Q: What does ML-HSE06 hybrid DFT give for Ce₂O₂PCl (P4mm, No. 99)?
A: The predicted E_gap is 0.91 eV.

Q: What does ML-r2SCAN+rVV10 with HSE06 band edges give for Pnma Ca₂Si(100) covered by F4̄3m YNiSb(110)?
A: The valence band offset ΔEv (positive if lower in Ca₂Si) is 0.22 eV.

Q: What does ML-r2SCAN+rVV10 give for Mn₂Cu₃Si₂Te₈Au (I4̄2m, No. 121) (temperature: 300)?
A: The κL (avg., isotopically pure, 300 K, r2SCAN-BTE) is 1.04 W/mK.

Task: estimate the ML-r2SCAN+rVV10 with HSE06 band edges result for antisite Hf on the S sublattice in MnSc₂HfS₆ (R3, No. 146) (at the defect's most favorable μ limit) (remark: further charges may be stable).
Answer: energy of defect formation with the Fermi level at the gap centre 3.46 eV